| crystal | symmetry | case | theory | remark | (0/+) defect level above the top of the valence band [eV] |
|---|---|---|---|---|---|
| SrO2 | C2/c | Cl on O's site | ML-HSE | further charges may be stable | 1.5 |